hexagonal Cd(101̄0) on a rhombohedral CaSnO₃(0001) substrate; ML-r2SCAN+rVV10 (remark: this method failed a lab check); work of separation 0.63 J/m²